Estimates from a network trained on simulations for possibly hypothetical materials (not first-principles results).

When β-AlIn0.25Ga0.75O3/β-Al1.5Ga0.5O3 on β-Al0.25Ga1.75O3(010) is calculated with an ML model of a dielectric-dependent hybrid + spin-orbit coupling (remark: this method failed a lab check), the Ev(first layer) - Ev(second layer) is 0.06 eV. We ran ML-DD-RSH-CAM on a N-on-S substitution (N_S) in tetragonal aluminium thiophosphate [P-42c] (remark: further charges may be stable) and found that its transition level ε(+1/0) measured from the VBM is 0.85 eV. When amorphous germanium-arsenic-antimony-selenium (15 at.% Ge, 7 at.% As, 5 at.% Sb and 73 at.% Se) is calculated with ML-r²SCAN+rVV10 (remark: a learned potential made the glass), the energy of formation ΔEf is -0.10 eV/atom. We ran ML-HSE06 + spin-orbit coupling on the In0.125Ga0.875As0.125Sb0.875/ZnSSe (Se content 81.25%) heterojunction (substrate: AlSb(001)) (remark: this method failed a lab check) and found that its Ev(first layer) - Ev(second layer) is 1.12 eV. When TiNb2NiPt2 [Imm2] is calculated with ML-r2SCAN, the shear modulus is 85 GPa. We ran ML-r²SCAN+rVV10 with HSE06 band edges on a Si-on-Al substitution (Si_Al) in tetragonal AlCd2AgTe4 [I-42m] (remark: further charges may be stable) and found that its transition level ε(0/-1) measured from the VBM is 1.60 eV. When H dissolved in Rh at 900 K is calculated with ML-r2SCAN, the grain boundary segregation free energy is -0.36 eV. When tetragonal Ba13B66 [P4/mmm] is calculated with ML-r2SCAN, the shear modulus is 88 GPa. We ran ML-r2SCAN on Yb4RuZn [P4/mmm] and found that its shear modulus is 25.4 GPa. When an As monovacancy (V_As) in rhombohedral lithium hexafluoroarsenate(V) [R-3] is calculated with ML-r²SCAN+rVV10 with HSE06 band edges (remark: further charges may be stable), the transition level ε(0/-1) measured from the VBM is 4.20 eV. We ran ML-HSE06 on amorphous Mg21.8Si21O44N13.2 (remark: a learned potential made the glass) and found that its estimated bandgap energy with band tails included is 4.27 eV. We ran ML-DD-RSH-CAM on Ge vacancy in CsRb7Na2Ge10 [C2/m] (remark: further charges may be stable) and found that its transition level ε(0/-1) measured from the VBM is 1.74 eV. We ran ML-r2SCAN on Ti3Te [P21/m] and found that its electrical resistivity at 300 K is 135 μΩ·cm. When O vacancy in C12H8CdN4O2 [P21/c] is calculated with ML-DD-RSH-CAM (remark: further charges may be stable), the transition level ε(+1/0) measured from the VBM is 1.42 eV. When tetragonal TiHfAs [I4/mmm] is calculated with ML-r2SCAN (remark: without LO-TO splitting), the highest-frequency Γ mode without LO–TO splitting is 306 cm⁻¹. We ran ML-HSE06 on a learned potential's paths on diffusion of interstitial In in orthorhombic SnIn2ZnN4 [Pmn2_1] (ion charge: 2, path: the easiest) and found that its migration barrier is 0.91 eV. When monoclinic YSbSe3 [P2_1/m] is calculated with ML-r²SCANh, the low-frequency dielectric constant is 18.8. We ran ML-r2SCAN on orthorhombic Al4Mn [Cmcm] and found that its heat of formation is -0.12 eV/atom. When the (100) facet of orthorhombic NbNaS6 [Cmcm] is calculated with ML-r2SCAN, the VBM depth below vacuum is 5.29 eV. We ran ML-r2SCAN on rhombohedral CrAl3O6 [R3] and found that its shear modulus is 151 GPa. We ran ML-HSE06 + spin-orbit coupling on the In0.625Ga0.375As0.125P0.875/AlGaAs (Al content 18.75%) heterojunction (substrate: In0.375Al0.625As(001)) (remark: this method failed a lab check) and found that its Ec(second layer) - Ec(first layer) is 0.05 eV. We ran ML-r2SCAN on the (100) facet of orthorhombic Ti2KAlO6 [Pmc2_1] and found that its VBM depth below vacuum is 4.79 eV. We ran ML-r2SCAN on an amorphous SiO2–HfO2 dielectric stack incorporating a layer of Ge–Nb–O with cation fractions of 75% Ge and 25% Nb (remark: a learned potential made the glass; this method failed a lab check; the HfO2 is largely crystalline) and found that its threshold voltage shift is -0.105 V. When the W3Hf/alumina interface, interfacial oxygen 4.5 nm⁻² is calculated with ML-r2SCAN (remark: a learned potential made the glass; this method failed a lab check), the effective work function (EWF) is 4.14 eV.